# Surrogate-model predictions for known or invented materials (not calculations)

ML-r²SCAN predicts that tetragonal ZrGa$_{3}$ intermetallic in I4/mmm has a F$_{vib}$(100 K) of 24.2 meV/atom.
ML-r²SCAN gives orthorhombic lithium palladium germanide LiPd$_{3}$Ge$_{2}$ in Imm2 a ρλ product along the best axis of 14.6 ×10⁻¹⁶ Ω m².
ML-r2SCAN+rVV10 predicts that RbAs in P212121 has a Debye characteristic temperature of 146 K.
ML-r²SCAN predicts that trigonal KGeIO$_{6}$ in P312 has an in-plane (ab) hole effective mass of 12.8 mₑ.
ML-r2SCAN shifted to the HSE06 gap predicts that hexagonal AlPuO$_{5}$C in P6$_{3}$/mmc has a long-wavelength limit of the optical refractive index n$_{∞}$ of 1.79.
ML-r2SCAN+rVV10 predicts that cubic Fe(110) covered by body-centered cubic W(110), lattice match 2 has a work function of the film minus that of the substrate of -0.02 eV.
ML-r2SCAN+rVV10 gives In6Cu2Ni4Te3S9 in R-3m (at 300 K) a Λ$_{median}$ of heat-carrying phonons of 38 nm.
ML-r2SCAN + SOC gives C9H6O7Rb in P-1 a r2SCAN band gap with spin-orbit coupling of 3.12 eV.
ML-r2SCAN+U gives Gd2YPd3O8 in R3m a first-moment Debye temperature of 594 K.
ML-r²SCAN predicts that hexagonal yttrium aluminum silicide YAlSi in P$\bar{6}$m2 has a ρ·λ of 51.3 ×10⁻¹⁶ Ω m².
ML-r2SCAN+rVV10 shifted to the HSE06 gap predicts that triclinic C$_{9}$H$_{9}$N$_{5}$Pt in P$\bar{1}$ has a double refraction for 589 nm light of 0.42.
ML-r²SCAN gives trigonal titanium nickel iridium germanide TiNiIrGe in P3m1 a reflectance at the dip of 46.8 %.
ML-r²SCAN gives orthorhombic lanthanum silver silicide La$_{2}$AgSi in Amm2 an Im ε$_{inter}$ at ħω = 5 eV of 7.26.
ML-r2SCAN+U gives BiTiO3 in Fd-3m a 650 nm reflectance of 13.5 %.
ML-r²SCAN predicts that rhombohedral In$_{4}$Ru$_{2}$CuAl intermetallic in R$\bar{3}$m has a minimum unscreened plasma energy over polarizations of 4.24 eV.
ML-r²SCAN gives tetragonal scandium aluminum iridium boride ScAl$_{2}$IrB in P4/mmm a 550 nm reflectance of 46.4 %.
ML-r²SCAN predicts that monoclinic strontium hafnium calcium nitride Sr$_{2}$HfCaN$_{4}$ in P2/m has an Im ε$_{inter}$ at ħω = 5 eV of 3.11.
ML-r2SCAN+U gives triclinic SnNiCo$_{2}$Te$_{3}$O$_{3}$ in P$\bar{1}$ a Debye characteristic temperature of 235 K.
ML-r²SCAN predicts that trigonal CoRu$_{3}$ intermetallic in P$\bar{3}$m1 has an average volume per atom of 13.0 Å^3/atom.
ML-r²SCAN gives monoclinic Sc$_{6}$P$_{2}$TeSe$_{3}$ in C2/m an E$_{form}$ (SOC) of -1.74 eV/atom.
ML-r2SCAN+U predicts that monoclinic Mo$_{4}$O$_{11}$F in Pc has a maximum atomic magnetic moment μ$_{max}$ of 0.43 μB.
ML-r2SCAN shifted to the HSE06 gap gives SmH3 in P-3c1 a long-wavelength limit of the optical refractive index n$_{∞}$ of 2.69.
ML-r2SCAN+rVV10 gives rhombohedral RbSmSe$_{2}$(10$\bar{1}$4) covered by body-centered cubic Li(100) a shortest nearest-neighbor distance across the interface of 2.48 Å.
ML-r2SCAN + SOC gives C8H6B6O5 in P-1 a spin-splitting parameter α of the conduction band of 0.0000 eV Å.
ML-r²SCAN gives a neutral arsenic vacancy in trigonal tantalum nickel arsenide TaNiAs$_{2}$ in P$\bar{3}$m1 (As-rich limit) a change in total magnetic moment of -0.01 μB.
ML-r2SCAN+rVV10 gives monoclinic potassium rubidium sodium chloride K$_{2}$Rb$_{3}$NaCl$_{6}$ in C2/m an electron DOS effective mass of 0.44 mₑ.
ML-r²SCAN predicts that tetragonal Cd$_{2}$SeO$_{3}$F$_{2}$ in I4/mmm has a predicted direct band gap with SOC of 3.94 eV.
ML-r²SCAN gives trigonal yttrium cobalt aluminum sulfide YCo$_{2}$AlS$_{6}$ in P31m a magnetization of 0.009 T.
ML-r2SCAN+rVV10 gives tetragonal CaBaOTe in P4/nmm a stiffness coefficient c$_{66}$ of 49.5 GPa.
ML-HSE06 + SOC gives the AlGaN (Al content 68.75%)–Mg$_{0.125}$Cd$_{0.0625}$Zn$_{0.8125}$O heterointerface (substrate: In$_{0.25}$Al$_{0.75}$N(10$\bar{1}$0)) a predicted E$_{g}$(second layer) of 2.74 eV.
ML-r²SCAN predicts that tetragonal lanthanum platinum palladium antimonide La$_{2}$Pt$_{4}$PdSb$_{3}$ in P$\bar{4}$m2 has a CIELAB lightness L* of 74.2.
ML-r2SCAN + SOC gives triclinic C$_{16}$H$_{20}$N$_{2}$OV in P$\bar{1}$ a spin-splitting parameter α of the conduction band of 0.0000 eV Å.